Surrogate-model predictions

ML-r2SCAN+rVV10 run on tetragonal CuMnAs(100) covered by fcc Au(111) finished: work of separation = 2.24 J/m²
ML-r2SCAN+rVV10 run on Pt3Sn(111)/W2B(101) (remark: this method has passed no lab check, and failed one on pairs that react) finished: work of separation = 4.18 J/m²
ML-r2SCAN+rVV10 run on cubic MgS(100) covered by tetragonal NbP(001) (remark: this method failed a lab check: work of separation) finished: work of separation = 1.72 J/m²
ML-r2SCAN+rVV10 run on hexagonal Ti5Si3(0001) covered by hexagonal Pr(0001) finished: work of separation = 2.66 J/m²
ML-r2SCAN+rVV10 run on tetragonal CdZnTe2(100) [zincblende (110)] covered by C15 ZrW2(110) (remark: this method failed a lab check: work of separation) finished: work of separation = 2.27 J/m²
ML-r2SCAN+rVV10 run on 1T-PtTe2(0001) covered by hexagonal YGa2(0001) finished: work of separation = 2.53 J/m²
ML-r2SCAN+rVV10 run on tetragonal AlGaAs2(100) [zincblende (110)] covered by cubic PtSn2(111) (remark: this method failed a lab check: work of separation) finished: work of separation = 0.91 J/m²
ML-r2SCAN+rVV10 run on cubic LaRu2(110) covered by bcc Li(110) finished: work of separation = 1.88 J/m²
ML-r2SCAN+rVV10 run on P4/mmm TaRu(101) on P63/mmc Ru(10-10) finished: work of separation = 5.65 J/m²
ML-r2SCAN+rVV10 run on monoclinic HfS3(001) covered by rhombohedral Bi(01-12) (remark: this method failed a lab check: work of separation) finished: work of separation = 0.28 J/m²
ML-r2SCAN+rVV10 run on hexagonal MoTe2(0001) covered by α-Pt2Si(101) (remark: this method failed a lab check: work of separation) finished: work of separation = 0.87 J/m²
ML-r2SCAN+rVV10 run on rhombohedral InF3(0001) covered by hexagonal La(0001) (remark: this method failed a lab check: work of separation) finished: work of separation = 4.07 J/m²
ML-r2SCAN+rVV10 run on cubic Cu3Au(111) covered by B2 TiRe(100) finished: work of separation = 3.75 J/m²
ML-r2SCAN+rVV10 run on P4/mbm V3B2(110) on P63/mmc Zr(0001) finished: work of separation = 4.97 J/m²
ML-r2SCAN+rVV10 run on tetragonal Cu2ZnSiTe4(001) covered by cubic NaBr(110) finished: work of separation = 0.44 J/m²
ML-r2SCAN+rVV10 run on hexagonal BeO(11-20) covered by CaCu5-type YCo5(11-21) (remark: this method failed a lab check: work of separation) finished: work of separation = 1.44 J/m²
ML-r2SCAN+rVV10 run on Fd-3m Ti2C(100) on Im-3m W(100) finished: work of separation = 6.51 J/m²
ML-r2SCAN+rVV10 run on rhombohedral LaAlO3(10-14) covered by cubic LaRh2(110) (remark: this method failed a lab check: work of separation) finished: work of separation = 1.78 J/m²
ML-r2SCAN+rVV10 run on orthorhombic LiC(011) covered by cubic LaPb3(100) (remark: this method failed a lab check: work of separation) finished: work of separation = 0.79 J/m²
ML-r2SCAN+rVV10 run on B2 PrMg(110) covered by tetragonal TiAl3(112) finished: work of separation = 2.15 J/m²
ML-r2SCAN+rVV10 run on Re(0001)/NbC(110) (remark: this method has passed no lab check, and failed one on pairs that react) finished: work of separation = 5.27 J/m²
ML-r2SCAN+rVV10 run on cubic Cu3Au(111) covered by hexagonal LaZn5(0001) finished: work of separation = 3.03 J/m²
ML-r2SCAN+rVV10 run on rock-salt KH(110) covered by cubic Fe(111) (remark: this method failed a lab check: work of separation) finished: work of separation = 0.99 J/m²
ML-r2SCAN+rVV10 run on Tl(0001)/CaWO4(001) (remark: this method failed a lab check: a work of adhesion's change between two substrates) finished: work of separation = 0.36 J/m²
ML-r2SCAN+rVV10 run on fcc Au(110) covered by fcc Pd(110) finished: work of separation = 3.01 J/m²
ML-r2SCAN+rVV10 run on I41/amd WB(001) on P63/mmc Os(0001) finished: work of separation = 5.31 J/m²
ML-r2SCAN+rVV10 run on cubic LaB6(111) covered by 1T-PtTe2(0001) finished: work of separation = 0.66 J/m²
ML-r2SCAN+rVV10 run on P213 PtAl(100) on R-3m LiPb(01-12) finished: work of separation = 1.66 J/m²
ML-r2SCAN+rVV10 run on hcp Lu(0001) covered by cubic VN(100) finished: work of separation = 3.15 J/m²
ML-r2SCAN+rVV10 run on P6/mmm YB2(10-11) on F-43m ZnS(110) (remark: this method failed a lab check: work of separation) finished: work of separation = 1.52 J/m²
ML-r2SCAN+rVV10 run on cubic Ge(111) covered by rock-salt TbN(100) finished: work of separation = 1.32 J/m²
ML-r2SCAN+rVV10 run on hexagonal Pt2B(10-10) covered by cubic TmAu(110) finished: work of separation = 3.45 J/m²